Estimates, from a fitted model

# ML-estimated Debye temperature [kelvin]; ML-estimated shear modulus μ [GPa]; ML-estimated formation enthalpy [eV per atom]; ML-estimated linear thermal expansion coefficient [10⁻⁶ K⁻¹]
Y₃Cu₄Sn₄: 310, 48.4, -0.56, 15
CoCrBSi: 680, 132, -0.39, 10
Cd₀.₈₈Bi₀.₁₂: 120, 9.8, -0.01, 29
CaGdPd₄: 250, 42.2, -0.79, 13
TlH: 110, 7.6, 0.23, 33
ZrSn₂.₇Zn₀.₃: 290, 50, -0.45, 15
SrPdP₃: 320, 36.5, -0.79, 12
Co₀.₇₂Mn₂.₂₈Ga: 410, 74, -0.23, 16
Sr₅In₄Ge₅: 220, 26.2, -0.53, 17
Mn₂Sb₀.₉Bi₀.₁: 220, 23.5, -0.10, 27
V₀.₈₉Ta₀.₁₁: 340, 44.4, -0.06, 8
LiDyGe: 340, 52, -0.76, 14
LaCu0.4Te1.98Se0.02: 210, 26.5, -1.39, 15
Tm₀.₈₅Cl₀.₁₅NiSb (F-43m, no. 216): 300, 53, -0.91, 12
Hf₀.₂₆Pt₂Sn₂.₇₄: 210, 37.1, -0.57, 12
Zr₃Y₈: 250, 25.9, -0.06, 9
AuRe₂: 330, 123, 0.13, 6.8
Mn0.14Fe0.86: 440, 77, 0.00, 12
BaNbZr: 160, 14.9, 0.08, 11
PtSb₁.₂₉Sn₀.₇₁: 250, 51, -0.50, 11
YPd₂Al₀.₃Pb₀.₇: 200, 29.3, -0.80, 15
Ca₀.₆₃Sm₀.₃₇Pd₃P (Pnma, no. 62): 240, 45.2, -0.91, 14
SrRu₂Al₉: 400, 54, -0.43, 12
TaMgTe₅ (Cmcm, no. 63): 170, 16.9, -0.47, 16